Estimates for ideal, clean interfaces

| Formula | Method | Remark | Work of separation W_sep [J m⁻²] |
|---|---|---|---|
| Fm-3m Ni (111)/Fm-3m GeTe (100) junction | estimated r2SCAN+rVV10 | this method failed a lab check: work of separation | 2.41 |
| rutile-structured SnO2 (101) covered by Na (110) | estimated r2SCAN+rVV10 | this method failed a lab check: a work of adhesion's change between two substrates | 2.12 |
| P21/c Pd7Se2(100) on C2/c Pd5B2(100) | estimated r2SCAN+rVV10 | - | 3.31 |
| P63/mmc C(0001) on Pm-3m TbMg(110) | estimated r2SCAN+rVV10 | - | 0.97 |
| Im-3m W (111)/Fddd TiSi2 (111) junction | estimated r2SCAN+rVV10 | - | 4.57 |
| Pnma IrGe (001)/P-6m2 ZrTe (11-20) junction | estimated r2SCAN+rVV10 | - | 2.19 |
| Pm-3m MgAg (100)/P63mc CdSe (11-20) junction | estimated r2SCAN+rVV10 | this method failed a lab check: work of separation | 0.97 |
| Fm-3m ZrN (100)/Imm2 Cu2GeTe3 (010) junction | estimated r2SCAN+rVV10 | - | 1.01 |
| Ti-terminated 211 MAX-structured Ti2SC (0001) covered by Cu3Au (111) | estimated r2SCAN+rVV10 | this method has passed no lab check, and failed one on pairs that react | 3.88 |
| Fm-3m NdTe(100) on P213 CoSi(110) | estimated r2SCAN+rVV10 | - | 1.74 |
| I41md TaP (001)/P43212 ZnP2 (001) junction | estimated r2SCAN+rVV10 | this method failed a lab check: work of separation | 2.7 |
| P42/mnm MgF2 (101)/P63/mmc BaNiO3 (10-10) junction | estimated r2SCAN+rVV10 | - | 0.65 |
| P-3m1 PtTe2 (0001)/I41md NbP (001) junction | estimated r2SCAN+rVV10 | - | 2.29 |
| Fm-3m TbTe (100)/Cmce P (010) junction | estimated r2SCAN+rVV10 | this method failed a lab check: work of separation | 0.83 |
| Im-3m Li (111)/R-3m RbSmSe2 (0001) junction | estimated r2SCAN+rVV10 | this method failed a lab check: work of separation | 0.31 |
| P6222 TaGe2 (0001)/Fd-3m NdMg2 (100) junction | estimated r2SCAN+rVV10 | - | 2.55 |